Within ML-r²SCAN, Co2 Ge1 Mn28 P1 (space group I-4, No. 82) is found to have an electrical resistivity at 300 K of 139 μΩ cm.